InZn6Mg [No. 123] / ML-r2SCAN / bulk elastic modulus 68 GPa